Learned estimates of DFT results for materials that may not exist (not calculations)

When Sn6TeSe2S3 [C2/m] is calculated with ML-r2SCAN+rVV10, the ΔH$_{f}$ is -0.40 eV/atom.
We ran ML-r2SCAN+rVV10 on Ba(110) on RuO2(100) (rutile structure) (remark: this method failed a lab check) and found that its separation work is 3.40 J m-2.
We ran ML-r2SCAN+rVV10 on a-Zr$_{0.83}$La$_{0.17}$O$_{1.393}$N$_{0.348}$ (remark: a learned potential made the glass) and found that its E$_{form}$ is -3.26 eV/atom.
When a NbN(100) contact to monolayer WSe$_{2}$ is calculated with ML-r2SCAN+rVV10, the energy per unit area to separate the interface into unrelaxed slabs is 0.89 J m-2.
We ran ML-r2SCAN+rVV10 on the LuAsO$_{3}$ bilayer (remark: this method failed a lab check) and found that its work of adhesion (W$_{ad}$) is 0.353 J m-2.
We ran ML-r2SCAN+rVV10 on Fd$\bar{3}$m PrPt$_{2}$(110)/Pm$\bar{3}$m CsBr(110) (remark: this method failed a lab check) and found that its ideal work of separation (W$_{sep}$) is 0.72 J m-2.
When amorphous 92.5SiO$_{2}$–7.5La$_{2}$O$_{3}$ (mol%) is calculated with ML-r2SCAN+rVV10 (remark: a learned potential made the glass), the elastic modulus is 64 GPa.
When the Au$_{3}$Y/amorphous HfSiO$_{4}$ interface is calculated with ML-r2SCAN (remark: a learned potential made the glass), the work per unit area to separate the interface without relaxation is 1.33 J m-2.